Neural-network predictions for real and hypothetical materials (not calculations).

Crystal	Functional	Remark	Work of separation [J/m2]
ZrSi(111)/GeSb₂Te₄(0001)	ML-r2SCAN+rVV10	this method failed a lab check	0.8
rhombohedral GeTe(112̄0)/Cu₃Au(100)	ML-r2SCAN+rVV10	this method failed a lab check	1.9
Fddd TiGe2(010) on Pnma TiSi(001)	ML-r2SCAN+rVV10	this method failed a lab check	2.4
ScN(100)/Bi₂Ir₂O₇(100)	ML-r2SCAN+rVV10	this method failed a lab check	1.4